Values estimated by a neural network for real and hypothetical materials (not first-principles results):

| compound | symmetry | system | method | remark | result |
|---|---|---|---|---|---|
| AlAsSb (Sb fraction 0.6875)/InGaAs (In fraction 0.625) heterostructure, pseudomorphic on GaSb(001) | - | - | ML-HSE06 + SOC | this method failed a lab check | valence band lineup (AlAs0.3125Sb0.6875 measured from In0.625Ga0.375As) -0.1 eV |
| AlGaSb2(001) covered by tantalum | - | - | ML-r2SCAN | - | energy per unit interface area 0.7 J/m^2 |
| silver aluminium oxide (AgAlO2) | I-4m2 | evaluated at temperature T = 300 K | ML-r2SCAN | - | isotopically pure lattice thermal conductivity 22 W/m·K |
| strontium titanate/Ba0.5Sr0.5TiO3 heterostructure, pseudomorphic on Ba0.5Sr0.5TiO3(001) | - | - | an ML model of a dielectric-dependent hybrid + SOC | this method failed a lab check | conduction band lineup (Ba0.5Sr0.5TiO3 measured from SrTiO3) -0.1 eV |